Estimates from a network trained on simulations for known or invented materials (not calculations)

ML-HSE06 + spin-orbit coupling run on Ge/Si0.84375Ge0.15625 heterojunction, coherently strained to (001)-oriented Si0.75Ge0.25 (remark: this method failed a lab check) finished: E_c(Si0.84375Ge0.15625) - E_c(Ge) = -0.42 eV
ML-HSE06 + spin-orbit coupling run on CdTe/Hg0.125Cd0.875Te heterojunction, coherently strained to (110)-oriented MgTe (remark: this method failed a lab check) finished: E_c(Hg0.125Cd0.875Te) - E_c(CdTe) = -0.17 eV
ML-HSE06 + spin-orbit coupling run on Si0.6875Ge0.3125/Si0.34375Ge0.65625 heterojunction, coherently strained to (001)-oriented GaAs (remark: this method failed a lab check) finished: E_c(Si0.34375Ge0.65625) - E_c(Si0.6875Ge0.3125) = 0.33 eV
ML-HSE06 + spin-orbit coupling run on In0.1875Al0.8125As/GaAs heterojunction, coherently strained to (001)-oriented InP (remark: this method failed a lab check) finished: E_c(GaAs) - E_c(In0.1875Al0.8125As) = -0.52 eV
ML-HSE06 + spin-orbit coupling run on In0.125Ga0.875As0.4375Sb0.5625/In0.5Ga0.5As heterojunction, coherently strained to (001)-oriented InAs (remark: this method failed a lab check) finished: E_c(In0.5Ga0.5As) - E_c(In0.125Ga0.875As0.4375Sb0.5625) = -0.35 eV
ML-HSE06 + spin-orbit coupling run on AlAs/Al0.75Ga0.25As0.25P0.75 heterojunction, coherently strained to (001)-oriented MgS (remark: this method failed a lab check) finished: E_c(Al0.75Ga0.25As0.25P0.75) - E_c(AlAs) = -0.16 eV
ML-HSE06 + spin-orbit coupling run on ZnO/In0.125Al0.125Ga0.75N heterojunction, coherently strained to (0001)-oriented ZnO (remark: this method failed a lab check) finished: E_c(In0.125Al0.125Ga0.75N) - E_c(ZnO) = 0.12 eV
ML-HSE06 + spin-orbit coupling run on GaP0.375Sb0.625/In0.125Ga0.875As heterojunction, coherently strained to (001)-oriented InP (remark: this method failed a lab check) finished: E_c(In0.125Ga0.875As) - E_c(GaP0.375Sb0.625) = -0.58 eV
ML-HSE06 + spin-orbit coupling run on In0.75Ga0.25As0.5625P0.4375/Zn0.25Mg0.75Se heterojunction, coherently strained to (110)-oriented InP (remark: this method failed a lab check) finished: E_c(Zn0.25Mg0.75Se) - E_c(In0.75Ga0.25As0.5625P0.4375) = 0.77 eV
ML-HSE06 + spin-orbit coupling run on Zn0.375Cd0.625Se/In0.625Ga0.375As0.5Sb0.5 heterojunction, coherently strained to (001)-oriented InP (remark: this method failed a lab check) finished: E_c(In0.625Ga0.375As0.5Sb0.5) - E_c(Zn0.375Cd0.625Se) = 0.05 eV
ML-HSE06 + spin-orbit coupling run on Hg0.1875Mg0.8125S/In0.375Al0.625As heterojunction, coherently strained to (110)-oriented GaAs (remark: this method failed a lab check) finished: E_c(In0.375Al0.625As) - E_c(Hg0.1875Mg0.8125S) = 0.28 eV
ML-HSE06 + spin-orbit coupling run on In0.9375Ga0.0625As/Al0.625Ga0.375As0.8125Sb0.1875 heterojunction, coherently strained to (001)-oriented In0.375Al0.625As (remark: this method failed a lab check) finished: E_c(Al0.625Ga0.375As0.8125Sb0.1875) - E_c(In0.9375Ga0.0625As) = 1.03 eV